Surrogate-model predictions

estimated r2SCAN+rVV10 gives the SmRh(100) [Pm-3m]/V3Sb(111) [Pm-3n] interface a work of separation of 4.27 J/m2.

estimated r2SCAN+rVV10 predicts that P63/mmc Hf3Al3C5(0001) on Fm-3m PaAs(100) has a work of separation of 2.03 J/m2.

estimated r2SCAN+rVV10 predicts that the trinickel diselenide (10-11) [R32]/niobium nitride (10-10) [P-6m2] interface has a work of separation of 1.1 J/m2.

estimated r2SCAN+rVV10 predicts that the scandium monoselenide (100) [Fm-3m]/Bi2Se3O10(110) [C2/c] interface (remark: this method failed a lab check: work of separation) has a work of separation of 1.15 J/m2.

estimated r2SCAN+rVV10 predicts that the YPt3(110) [Pm-3m]/KSmS2(10-14) [R-3m] interface (remark: this method failed a lab check: work of separation) has a work of separation of 1.78 J/m2.

estimated r2SCAN+rVV10 gives the LaCuO3(10-14) [R-3c]/Ru5Si3(010) [Pbam] interface a work of separation of 3.47 J/m2.

estimated r2SCAN+rVV10 predicts that C2/c Bi2Ti4O11(20-1) on P63/mmc GaSe(0001) has a work of separation of 0.22 J/m2.

estimated r2SCAN+rVV10 predicts that the silver(110) [Fm-3m]/CaMg2Sb2(10-11) [P-3m1] interface (remark: this method failed a lab check: work of separation) has a work of separation of 1.07 J/m2.

estimated r2SCAN+rVV10 predicts that Fm-3m PaN(111) on P213 PtAl(111) has a work of separation of 4.44 J/m2.

estimated r2SCAN+rVV10 gives the cobalt monosilicide (100) [P2_13]/niobium-tin(110) [Pm-3n] interface a work of separation of 4.6 J/m2.

estimated r2SCAN+rVV10 predicts that the palladium(100) [Fm-3m]/molybdenum monocarbide (11-20) [P-6m2] interface has a work of separation of 4.6 J/m2.

estimated r2SCAN+rVV10 gives Fm-3m Ir(111) on Pm-3n W(111) a work of separation of 6.41 J/m2.